Surrogate-model predictions

Compound	Functional	Work of separation [J/m²]
cubic LaCd(111)/monoclinic TaTe$_{2}$(20$\bar{1}$) interface	ML-r²SCAN+rVV10	1.5
hexagonal Pd$_{2}$Si(11$\bar{2}$1)/hexagonal Hf(0001) interface	ML-r²SCAN+rVV10	4
cubic LaPt$_{2}$(110)/orthorhombic Ir$_{2}$Si(001) interface	ML-r²SCAN+rVV10	3.5
AlB2-type ThNi$_{2}$(10$\bar{1}$0)/CsCl-type SmRh(111) interface	ML-r²SCAN+rVV10	3.9